In the cerium tin carbide CeSn₂C₂ (P4/nmm, tetragonal), ML-estimated lattice constant is 0.4018 nm.

One useful number: HoP₁₂ [I4/mmm, tetragonal] has an ML-estimated in-plane lattice constant of 12.16 Å.

Parameter used for HoTiHg (P4/nmm) — ML-estimated lattice constant a: 4.081 Å